Properties predicted by machine learning for materials that may not exist

When the K2NiF4-type Sr2TiO4(001)/Tl(0001) interface is calculated with ML-r2SCAN+rVV10 with HSE06 band edges, the E_c − E_F at the interface is 0.93 eV. We ran ML-r2SCAN+U+rVV10 on MgCdF4 (I4/mcm, No. 140) and found that its bulk modulus B_0 is 111 GPa. When YIn8GaCo3Au3 (P3m1, No. 156) is calculated with ML-r2SCAN meta-GGA, the estimated energy band gap is 0.00 eV. When Ba7Tc(BO3)6 (P-1, No. 2) (at a temperature of 300 K) is calculated with ML-r2SCAN+U, the phonon thermal conductivity of the isotopically pure crystal is 1.26 W/m-K. We ran ML-DFT (PBEsol) on Pr3SiSb2 (P-3m1, No. 164) and found that its ΔH_f is -0.94 eV/atom. When the Ca2GaP3 (011) surface (P1, No. 1) is calculated with ML-r2SCAN meta-GGA, the E_surf is 0.72 J/m^2. When β-Al1.5Ga0.5O3/β-Al1.5In0.5O3 on β-Ga2O3(001) is calculated with an ML model of a dielectric-dependent hybrid + spin-orbit coupling (remark: this method failed a lab check), the valence band lineup (β-Al1.5Ga0.5O3 measured from β-Al1.5In0.5O3) is -0.04 eV. When Ca3SrNb2O9 (P-3m1, No. 164) is calculated with ML-r2SCAN meta-GGA, the ΔH_f is -3.14 eV/atom. We ran ML-HSE06 hybrid DFT on C12H18MgO14S2 (P-1, No. 2) and found that its estimated energy band gap is 3.93 eV. When amorphous Ga78Ti22 oxide is calculated with ML-r2SCAN meta-GGA (remark: a learned potential made the glass), the low-frequency dielectric constant is 13.7. When the Al2Sb2O(PO4)2 (010) surface (P21/c, No. 14) is calculated with ML-DFT (PBEsol), the valence band maximum below the vacuum level is 6.26 eV. When the β-(Al0.25Ga0.75)2O3/β-Al1.25In0.5Ga0.25O3 heterojunction, coherently strained to (001)-oriented β-Ga2O3 is calculated with an ML model of a dielectric-dependent hybrid + spin-orbit coupling (remark: this method failed a lab check), the conduction band lineup (β-Al1.25In0.5Ga0.25O3 measured from β-Al0.5Ga1.5O3) is 0.07 eV. When a stack of two HgCl2 monolayers is calculated with ML-r2SCAN+rVV10 (remark: this method failed a lab check), the work of separation is 0.275 J/m^2. When Yb4Ru11CuB8 (P4/mmm, No. 123) is calculated with ML-r2SCAN meta-GGA, the ΔH_f is -0.42 eV/atom. We ran ML-HSE06 hybrid DFT on the (100) surface of Cu(BF4)F (C2/c) (from the bulk band edges) and found that its valence band maximum below the vacuum level is 9.98 eV. When Sc4Pd3Ga (R-3m, No. 166) is calculated with ML-r2SCAN meta-GGA, the estimated energy band gap is 0.00 eV. We ran ML-r2SCAN+rVV10 on ZnFe6Te4Se18 (C2/c, No. 15) and found that its effective mass of a hole (m*_h) is 1.70 m0. We ran ML-r2SCAN with HSE06's shift on amorphous La78Si22 oxynitride with 48% N (remark: a learned potential made the glass; this method failed a lab check) and found that its estimated E_Tauc is 3.08 eV. When BaHfAlGeSe4 (P1) is calculated with ML-r2SCAN and r2SCAN+rVV10, the optical dielectric constant is 8.7. When WPt10Au4 (C2/m, No. 12) is calculated with ML-r2SCAN meta-GGA, the plasma frequency ω_p is 3.69 eV. We ran ML-r2SCAN meta-GGA on a neutral O vacancy in NaLuPd6O8 (Pm-3) (O-rich) and found that its ΔE_f is 3.11 eV. When amorphous As36Nb9Se38Te17 is calculated with ML-r2SCAN+D3 (remark: a learned potential made the glass), the estimated band gap excluding tail states is 1.37 eV. We ran ML-r2SCAN meta-GGA on K2B3C2N (C2) and found that its bulk modulus B_0 is 99 GPa. When FeCo3Te4O14 (P42/mcm, No. 132) is calculated with ML-r2SCAN meta-GGA, the mean κ_lat at 300 K with no phonon–isotope scattering (r2SCAN phonon BTE) is 2.92 W/m-K.